Estimated by a model fitted to DFT

P-3m1 magnesium bromide (0001) on I4₁/a CaZnF₄(101) by surrogate r2SCAN+rVV10 => work of interfacial separation 0.22 J m⁻²
I-42m V₃S(101) on I4/mcm pentamolybdenum trisilicide (110) by surrogate r2SCAN+rVV10 => work of interfacial separation 3.8 J m⁻²
Fm-3m calcium(100) on F-43m aluminum phosphide (110) by surrogate r2SCAN+rVV10 (remark: this method failed a lab check: work of separation) => work of interfacial separation 1.4 J m⁻²
Pm-3m TbHg(111) on Pm-3m ZrRu(110) by surrogate r2SCAN+rVV10 => work of interfacial separation 2.96 J m⁻²
I4/mcm Cr₅B₃(101) on Pm-3m MgAg(110) by surrogate r2SCAN+rVV10 => work of interfacial separation 2.92 J m⁻²
R-3m RbTmO₂(10-14) on R-3 bismuth triiodide (01-12) by surrogate r2SCAN+rVV10 => work of interfacial separation 0.5 J m⁻²
P6/mmm vanadium diboride (10-11) on Pnma phosphorus pentoxide (100) by surrogate r2SCAN+rVV10 (remark: this method failed a lab check: work of separation) => work of interfacial separation 0.4 J m⁻²
P-6m2 zirconium monotelluride (10-10) on Pm-3m Ca₃SnO(110) by surrogate r2SCAN+rVV10 (remark: this method failed a lab check: work of separation) => work of interfacial separation 0.83 J m⁻²
C2/m Sr₂Ru₃O₁₀(100) on Fm-3m scandium monosulfide (100) by surrogate r2SCAN+rVV10 => work of interfacial separation 3.35 J m⁻²
Fd-3m Si(100) on R-3c LaAlO3(01-12) by surrogate r2SCAN+rVV10 => work of interfacial separation 2.5 J m⁻²
I4₁md niobium phosphide (001) on I4₁/amd tin(101) by surrogate r2SCAN+rVV10 => work of interfacial separation 2.95 J m⁻²
P2₁/c neodymium diselenide (100) on Fm-3m lithium bromide (100) by surrogate r2SCAN+rVV10 => work of interfacial separation 0.37 J m⁻²